{"formula": "Cu3Au(111) on LiGaO2(010) (β-NaFeO2 structure)", "xc": "ML-r2SCAN+rVV10 with HSE06 band edges", "ΦBn [eV]": 1.9}
{"formula": "LiN4Sr2Tc", "sg": "P2_1/m, monoclinic", "case": "(10-2) slab", "xc": "ML-r2SCAN meta-GGA", "E_vac − E_VBM [eV]": 3.3}